Estimated by a model fitted to DFT

Q: What does surrogate r²SCAN+rVV10 give for an orthorhombic TiSi(001)/trigonal SnS$_{2}$(0001) stack (remark: this method failed a lab check: work of separation)?
A: The W$_{sep}$ is 1.81 J/m².

Task: estimate the surrogate r²SCAN+rVV10 result for a cubic ScSe(100)/tetragonal Ta$_{2}$Ni(211) stack.
Answer: W$_{sep}$ 2.26 J/m²

Task: estimate the surrogate r²SCAN+rVV10 result for an orthorhombic Ir$_{2}$Si(001)/B2 HoMg(100) stack.
Answer: W$_{sep}$ 4.1 J/m²

Task: estimate the surrogate r²SCAN+rVV10 result for a cubic Ir(100)/tetragonal AgLaOS(102) stack (remark: this method failed a lab check: work of separation).
Answer: W$_{sep}$ 2.03 J/m²

Q: What does surrogate r²SCAN+rVV10 give for a cubic Laves phase PrPt$_{2}$(110)/orthorhombic Sb$_{2}$Se$_{3}$(101) stack (remark: this method failed a lab check: work of separation)?
A: The W$_{sep}$ is 1.62 J/m².

Task: estimate the surrogate r²SCAN+rVV10 result for an orthorhombic CrB(010)/hexagonal LaZn$_{5}$(10-10) stack.
Answer: W$_{sep}$ 3.68 J/m²

Task: estimate the surrogate r²SCAN+rVV10 result for a hexagonal NbN(10-10)/antifluorite Li$_{2}$O(111) stack (remark: this method failed a lab check: work of separation).
Answer: W$_{sep}$ 0.82 J/m²

Task: estimate the surrogate r²SCAN+rVV10 result for a hexagonal PtSb(10-10)/tetragonal Ba$_{2}$Nb$_{5}$O$_{9}$(001) stack.
Answer: W$_{sep}$ 1.17 J/m²

Task: estimate the surrogate r²SCAN+rVV10 result for the Ni(111)–C54-structured TiSi$_{2}$(010) interface (remark: this method has passed no lab check, and failed one on pairs that react).
Answer: W$_{sep}$ 4.11 J/m²

Q: What does surrogate r²SCAN+rVV10 give for a tetragonal SrGa$_{4}$(103)/orthorhombic HfSi$_{2}$(001) stack?
A: The W$_{sep}$ is 1.72 J/m².

Q: What does surrogate r²SCAN+rVV10 give for a tetragonal LaOCl(001)/tetragonal CdSnP$_{2}$(100) stack?
A: The W$_{sep}$ is 0.42 J/m².

Q: What does surrogate r²SCAN+rVV10 give for a NaTl-type LiGa(111)/B2 TbMg(100) stack?
A: The W$_{sep}$ is 1.77 J/m².

Q: What does surrogate r²SCAN+rVV10 give for an orthorhombic Cr$_{3}$C$_{2}$(101)/tetragonal GeO$_{2}$(100) stack (remark: this method failed a lab check: work of separation)?
A: The W$_{sep}$ is 2.68 J/m².

Q: What does surrogate r²SCAN+rVV10 give for a hexagonal VP(10-10)/cubic LuPd(111) stack?
A: The W$_{sep}$ is 2.8 J/m².

Task: estimate the surrogate r²SCAN+rVV10 result for an orthorhombic Ni$_{3}$B(010)/tetragonal WSi$_{2}$(110) stack.
Answer: W$_{sep}$ 5.02 J/m²

Q: What does surrogate r²SCAN+rVV10 give for P63/mmc Al5C3N(0001) on Fm-3m Li2O(111)?
A: The W$_{sep}$ is 1.67 J/m².

Q: What does surrogate r²SCAN+rVV10 give for an α-MoGe$_{2}$(001)/orthorhombic SrH$_{2}$(100) stack (remark: this method failed a lab check: work of separation)?
A: The W$_{sep}$ is 1.48 J/m².

Q: What does surrogate r²SCAN+rVV10 give for the Cd(0001)–SrMoO$_{4}$(112) interface (remark: this method failed a lab check: a work of adhesion's change between two substrates)?
A: The W$_{sep}$ is 0.42 J/m².

Q: What does surrogate r²SCAN+rVV10 give for a C40 NbGe$_{2}$(10-10)/antiperovskite Ti$_{3}$AlN(100) stack?
A: The W$_{sep}$ is 3.13 J/m².

Q: What does surrogate r²SCAN+rVV10 give for a cubic TiRu(110)/cubic PtAl(110) stack?
A: The W$_{sep}$ is 3.86 J/m².

Task: estimate the surrogate r²SCAN+rVV10 result for a hexagonal WB$_{2}$(0001)/rhombohedral BiAlO$_{3}$(11-20) stack (remark: this method failed a lab check: work of separation).
Answer: W$_{sep}$ 3.67 J/m²

Task: estimate the surrogate r²SCAN+rVV10 result for a tetragonal NbPd$_{3}$(112)/cubic SrCl$_{2}$(111) stack (remark: this method failed a lab check: work of separation).
Answer: W$_{sep}$ 0.68 J/m²

Q: What does surrogate r²SCAN+rVV10 give for a cubic CoAl(110)/monoclinic As$_{2}$Se$_{3}$(010) stack (remark: this method failed a lab check: work of separation)?
A: The W$_{sep}$ is 1.57 J/m².

Q: What does surrogate r²SCAN+rVV10 give for a fcc Pb(100)/fcc Au(100) stack?
A: The W$_{sep}$ is 1.81 J/m².

Task: estimate the surrogate r²SCAN+rVV10 result for P63/mmc Nb2GaC(0001) on Fd-3m Pd13Te3(111).
Answer: W$_{sep}$ 4.47 J/m²

Q: What does surrogate r²SCAN+rVV10 give for a fcc Pt(110)/hexagonal CdSe(10-10) stack (remark: this method failed a lab check: work of separation)?
A: The W$_{sep}$ is 1.8 J/m².

Task: estimate the surrogate r²SCAN+rVV10 result for the AgMg(110)–Ta$_{2}$O$_{5}$(110) interface (remark: this method failed a lab check: a work of adhesion's change between two substrates).
Answer: W$_{sep}$ 1.32 J/m²

Task: estimate the surrogate r²SCAN+rVV10 result for a rhombohedral Zr$_{3}$O(0001)/trigonal MgO$_{2}$H$_{2}$(0001) stack (remark: this method failed a lab check: work of separation).
Answer: W$_{sep}$ 0.65 J/m²

Q: What does surrogate r²SCAN+rVV10 give for a fcc Pb(100)/orthorhombic CaTi$_{2}$O$_{4}$(001) stack?
A: The W$_{sep}$ is 1.08 J/m².

Q: What does surrogate r²SCAN+rVV10 give for a tetragonal Sn(101)/bcc Li(110) stack?
A: The W$_{sep}$ is 1.56 J/m².

Q: What does surrogate r²SCAN+rVV10 give for an AlB2-type YSi$_{2}$(11-20)/trigonal Ag$_{2}$F(10-10) stack?
A: The W$_{sep}$ is 1.79 J/m².

Q: What does surrogate r²SCAN+rVV10 give for C2/m MnPS3(001) on F-43m CdS(110)?
A: The W$_{sep}$ is 0.22 J/m².